Surrogate-model predictions

A complex of an I atom occupying a N lattice site and a Fe interstitial in wurtzite GaN (P63mc, No. 186) was studied in ML-estimated HSE06 hybrid DFT, where its E_bind for (I_{N}-Fe_{i})^3+ formed from I_{N}^2+ + Fe_{i}^+ (positive if bound) equals -1.03 eV.

A complex of a C atom occupying an O lattice site and a K atom occupying a Ti lattice site in rutile TiO2 (P42/mnm, No. 136) was studied in estimated HSE06 hybrid DFT, where its E_bind for neutral defects (positive if bound) equals 6.03 eV.

A complex of a Fe atom occupying a Hf lattice site and an In atom occupying a Hf lattice site in polar orthorhombic HfO2 (Pca21, No. 29) was studied in surrogate HSE06 hybrid DFT, where its E_bind for (Fe_{Hf}-In_{Hf})^2- formed from Fe_{Hf}^- + In_{Hf}^- (positive if bound) equals -0.09 eV.

A complex of a Be atom occupying a Ge lattice site and a P atom occupying an O lattice site in rutile GeO2 was studied in ML-predicted HSE06 hybrid DFT, where its E_bind for neutral defects (positive if bound) equals 3.07 eV.

A complex of a substitutional F dopant and a substitutional N dopant in Si-I was studied in surrogate HSE06 hybrid DFT, where its E_bind for (F_{Si}-N_{Si})^+ formed from F_{Si}^+ + N_{Si}^0 (positive if bound) equals 3.1 eV.

Within surrogate HSE06 hybrid DFT, interstitial Fe next to interstitial Li in α-Al2O3 (R-3c) is found to have an E_bind for (Fe_{i}-Li_{i})^4+ formed from Fe_{i}^3+ + Li_{i}^+ (positive if bound) of -0.97 eV.

A complex of an As atom occupying a Si lattice site and a P atom occupying a Si lattice site in beta-Si3N4 was studied in surrogate HSE06 hybrid DFT, where its E_bind for EF = Ev + Eg/2 (positive if bound) equals -0.05 eV.

Na on Ga's site next to interstitial O in β-Ga2O3 (C2/m) was studied in estimated HSE06 hybrid DFT, where its E_bind for (Na_{Ga}-O_{i})^0 formed from Na_{Ga}^- + O_{i}^+ (positive if bound) equals 1.66 eV.

A complex of an Al atom occupying a Ga lattice site and a B atom occupying a Ga lattice site in monoclinic InGaZnO4 (P2/m, No. 10) (atomically ordered alloy) was studied in ML-estimated HSE06 hybrid DFT, where its E_bind for neutral defects (positive if bound) equals 0.03 eV.

Within surrogate HSE06 hybrid DFT, a complex of a Si atom occupying a B lattice site and a Cr interstitial in cubic BN (F-43m, No. 216) is found to have an E_bind for p-type limit, EF = Ev (positive if bound) of -1.48 eV.

A complex of a Hf-site vacancy and a Ni interstitial in tetragonal HfSiO4 (I41/amd, No. 141) was studied in estimated HSE06 hybrid DFT, where its E_bind for n-type limit, EF = Ec (positive if bound) equals 0.24 eV.

Al on C's site next to interstitial O in 4H-SiC (P63mc) was studied in estimated HSE06 hybrid DFT, where its E_bind for (Al_{C}-O_{i})^2+ formed from Al_{C}^+ + O_{i}^+ (positive if bound) equals 2.16 eV.

Within ML-predicted HSE06 hybrid DFT, a complex of an As atom occupying a N lattice site and a H interstitial in wurtzite AlN is found to have an E_bind for (As_{N}-H_{i})^- formed from As_{N}^0 + H_{i}^- (positive if bound) of 0.28 eV.

A complex of a Cl atom occupying an O lattice site and a W atom occupying a Sn lattice site in tetragonal SnO was studied in ML-estimated HSE06 hybrid DFT, where its E_bind for (Cl_{O}-W_{Sn})^+ formed from Cl_{O}^+ + W_{Sn}^0 (positive if bound) equals 0.11 eV.

A complex of a Mg atom occupying a Zr lattice site and a Mn interstitial in monoclinic ZrO2 (P21/c, No. 14) was studied in surrogate HSE06 hybrid DFT, where its E_bind for (Mg_{Zr}-Mn_{i})^0 formed from Mg_{Zr}^2- + Mn_{i}^2+ (positive if bound) equals 1.71 eV.

Within estimated HSE06 hybrid DFT, a complex of a substitutional Ca dopant and a substitutional S dopant in diamond-cubic Ge is found to have an E_bind for neutral defects (positive if bound) of 2.48 eV.

A complex of an Al atom occupying a Zn lattice site and a Sr atom occupying a Zn lattice site in zinc blende ZnSe was studied in ML-estimated HSE06 hybrid DFT, where its E_bind for (Al_{Zn}-Sr_{Zn})^+ formed from Al_{Zn}^+ + Sr_{Zn}^0 (positive if bound) equals 0.1 eV.

Within ML-predicted HSE06 hybrid DFT, a complex of a F atom occupying a S lattice site and an O interstitial in molybdenite (MoS2) (P63/mmc, No. 194) is found to have an E_bind for EF = Ev + Eg/2 (positive if bound) of 0.51 eV.

A complex of a C atom occupying a W lattice site and a K interstitial in 2H-WSe2 (P63/mmc, No. 194) was studied in surrogate HSE06 hybrid DFT, where its E_bind for EF = Ev + Eg/2 (positive if bound) equals 0.94 eV.

Within surrogate HSE06 hybrid DFT, Mg on Si's site next to interstitial Co in Si2N2O (Cmc21) is found to have an E_bind for (Mg_{Si}-Co_{i})^0 formed from Mg_{Si}^- + Co_{i}^+ (positive if bound) of 2.52 eV.

Within ML-HSE06 hybrid DFT, a complex of a C atom occupying an O lattice site and a Fe atom occupying a Si lattice site in α-quartz SiO2 (P3221, No. 154) is found to have an E_bind for (C_{O}-Fe_{Si})^+ formed from C_{O}^2+ + Fe_{Si}^- (positive if bound) of 4.54 eV.

Within surrogate HSE06 hybrid DFT, C on O's site next to N on O's site in wurtzite BeO (P63mc) is found to have an E_bind for (C_{O}-N_{O})^0 formed from C_{O}^+ + N_{O}^- (positive if bound) of 2.22 eV.

A complex of a C atom occupying a Cd lattice site and a Ta atom occupying a Cd lattice site in zinc blende CdTe was studied in ML-predicted HSE06 hybrid DFT, where its E_bind for (C_{Cd}-Ta_{Cd})^+ formed from C_{Cd}^0 + Ta_{Cd}^+ (positive if bound) equals 0.28 eV.

Within estimated HSE06 hybrid DFT, a complex of a Si atom occupying a La lattice site and a Cl interstitial in A-type La2O3 is found to have an E_bind for (Si_{La}-Cl_{i})^0 formed from Si_{La}^+ + Cl_{i}^- (positive if bound) of 1.07 eV.